# Surrogate-model predictions for known or invented materials (not calculations)

ML-r2SCAN meta-GGA run on Nb6HgW in Amm2 finished: shear modulus of elasticity = 53 GPa
ML-r²SCAN+rVV10 run on C₂₀H₁₂ClO₂PS in P1̄ finished: shear modulus of elasticity = 4.9 GPa
ML-r2SCAN meta-GGA run on CuHg(WO₃)₂ in P1̄ finished: shear modulus of elasticity = 24.1 GPa
ML-r²SCAN+D4 run on Li₂CaI₄ in P4₁22 finished: shear modulus of elasticity = 8.0 GPa
ML-r2SCAN meta-GGA run on Cs₂SrSiO₄ in P2₁/c finished: shear modulus of elasticity = 17.0 GPa
ML-r2SCAN meta-GGA run on Y₄Al₆SiAu₆ in I4/mmm finished: shear modulus of elasticity = 48.2 GPa
ML-r²SCAN+U run on NaAlAgHO₂ in R3̄m finished: shear modulus of elasticity = 59 GPa
ML-r2SCAN meta-GGA run on Ni3Ga2Al in P1 finished: shear modulus of elasticity = 74 GPa
ML-r2SCAN meta-GGA run on Li2CdS2 in Ibam finished: shear modulus of elasticity = 17.0 GPa
ML-r2SCAN meta-GGA run on KNaCa2P6RuPt in Cmcm finished: shear modulus of elasticity = 32.7 GPa
ML-r2SCAN meta-GGA run on ScHf₄₄B₉₀ in Cmmm finished: shear modulus of elasticity = 232 GPa
ML-r2SCAN meta-GGA run on Zn15Te12SO2 in R3m finished: shear modulus of elasticity = 24.4 GPa
ML-r²SCAN+rVV10 run on Ba₇ScGd₂O₂ in I4/mmm finished: shear modulus of elasticity = 11.5 GPa
ML-r2SCAN meta-GGA run on K₅Mo₄SbO₁₆ in C2/c finished: shear modulus of elasticity = 13.8 GPa
ML-r2SCAN meta-GGA run on Cs₂ZnHfSe₄ in Fddd finished: shear modulus of elasticity = 6.3 GPa
ML-r²SCAN+U run on HgNi₃O₄ in I4/mmm finished: shear modulus of elasticity = 46.6 GPa
ML-r²SCAN+U run on Ac₂ScAl₃MoO₃ in P2₁/c finished: shear modulus of elasticity = 51 GPa
ML-r2SCAN meta-GGA run on Al₂V₆Ni₉Pd in P4̄3m finished: shear modulus of elasticity = 54 GPa
ML-r2SCAN meta-GGA run on CsCu2Au3 in P6/mmm finished: shear modulus of elasticity = 25.1 GPa
ML-r2SCAN meta-GGA run on MgNiIn in P6₃/mmc finished: shear modulus of elasticity = 36.1 GPa
ML-r2SCAN meta-GGA run on LaReN₂ in I4̄2d finished: shear modulus of elasticity = 51 GPa
ML-r2SCAN meta-GGA run on La₄AlGe in F4̄3m finished: shear modulus of elasticity = 20.4 GPa
ML-r2SCAN meta-GGA run on Ta₃Mn₃N in Fd3̄m finished: shear modulus of elasticity = 138 GPa
ML-r2SCAN meta-GGA run on Hf₄InB₂Co in P6̄m2 finished: shear modulus of elasticity = 77 GPa